# Predictions of a model fitted to DFT for real and hypothetical materials

Calculations on the Sn0.0625Ge0.9375/GaAs heterojunction (substrate: Si(001)) with ML-HSE06 + spin-orbit coupling (remark: this method failed a lab check) yield a VBO (first layer relative to the second layer) of 0.74 eV.

With ML-hybrid DFT (HSE06), we obtain for the (131) surface of CdS (Cmcm) (from the bulk band edges) an IP of 6.11 eV.

With ML-hybrid DFT (HSE06), we obtain for monoclinic PrRbS4Si (P2_1, no. 4) (remark: 4f levels left out) an estimated VBM–CBM gap of 3.74 eV.

With ML-r2SCAN+rVV10, we obtain for orthorhombic K2O12Te3Th (Immm, no. 71) a G-modulus of 74 GPa.

Calculations on monoclinic magnesium tungsten oxide (C2/c, no. 15) with ML-r2SCAN+rVV10 yield an effective hole mass of 2.52 m_e.

Calculations on monoclinic MoPtSi4TaY3 (Cm, no. 8) with ML-DFT (r2SCAN) yield an estimated VBM–CBM gap of 0.00 eV.

Calculations on triclinic S28Sn5Y12 (P1, no. 1) with ML-r2SCAN+rVV10 yield a formation enthalpy of -1.76 eV per atom.

With ML-DFT (r2SCAN), we obtain for the (100) surface of CaGe2NbO7 (C2) a specific surface energy of 0.76 J/m^2.

With ML-r2SCAN+rVV10, we obtain for Mg3Zr6Sb3TeO2 (P4/mbm) a bulk elastic modulus of 95 GPa.

Calculations on Pd5AgAs (I41/a) with ML-DFT (r2SCAN) yield a formation enthalpy of -0.23 eV per atom.

With ML-DFT (PBEsol), we obtain for tetragonal AlPd8 (I4/mmm, no. 139) an intrinsic resistivity at 300 K of 10.0 micro-ohm cm.

With ML-HSE06 + spin-orbit coupling, we obtain for the Zn0.5625Hg0.4375Te/GaSb heterojunction (substrate: ZnTe(001)) (remark: this method failed a lab check) a VBO (first layer relative to the second layer) of -0.33 eV.

Calculations on hexagonal InN(0001)A contacted by cubic MgAu(100) with ML-r2SCAN+rVV10 with HSE06 band edges (remark: this method failed a lab check) yield an electron Schottky barrier of -0.63 eV.

With ML-DFT (r2SCAN), we obtain for the (10-10) surface of U2Al3C4 (P63/mmc) a specific surface energy of 1.83 J/m^2.

With ML-DFT (r2SCAN), we obtain for amorphous Sb63Y37 oxide (remark: a learned potential made the glass) an estimated band gap (tail states included) of 2.96 eV.

Calculations on PbTiO3/PbHf0.5Ti0.5O3 on K0.5Na0.5Nb0.5Sb0.5O3(001) with an ML model of a dielectric-dependent hybrid + spin-orbit coupling (remark: this method failed a lab check) yield a CBO (second layer relative to the first layer) of 0.66 eV.